Neural-network predictions (not simulated directly):

ML-PBEsol run on Pt3RhCa2As4 (#115), (116) face finished: E_vac − EF = 4.22 eV
an ML model of a dielectric-dependent hybrid with spin–orbit coupling run on La0.5Y0.5Al0.5In0.5O3/PbHf0.5Ti0.5O3 heterostructure on a (001) GdScO3 substrate (remark: this method failed a lab check) finished: VBM of La0.5Y0.5Al0.5In0.5O3 relative to PbHf0.5Ti0.5O3 = -1.14 eV
ML-r2SCAN+rVV10 run on AlInHgTe4 (#82) finished: predicted bandgap = 1.30 eV
ML-G0W0 with spin-orbit coupling run on C8H12Br2O4 (P21/c) finished: predicted bandgap = 7.33 eV
ML-r2SCAN run on Ga6Pd4Sr (#187) finished: bare plasma frequency ωpl = 5.29 eV
ML-r2SCAN+U run on Li6Ni9(VO4)8 (Pna21) finished: B0 = 112 GPa
ML-r2SCAN+rVV10 run on ScP (#225), (100) face finished: E_surf = 0.99 J m-2
ML-HSE06 run on TaAgCs2S4 (#70) finished: predicted bandgap = 3.58 eV
ML-r2SCAN+rVV10 with HSE06 band edges run on Zn(0001)/wurtzite-type GaN(10−10) stack finished: n-type Schottky barrier height = 1.17 eV
ML-r2SCAN run on ZrCaSiO5 (#15) finished: predicted bandgap = 5.08 eV
ML-r2SCAN+U run on Ga2BVO6 (#15) (remark: without LO-TO splitting) finished: highest optical phonon frequency at Γ = 1002 cm^-1
ML-r2SCAN run on SnZn3Cu9Sb3S13 (#161) finished: isotopically pure average lattice thermal conductivity at 300 K (r2SCAN, BTE) = 1.02 W/mK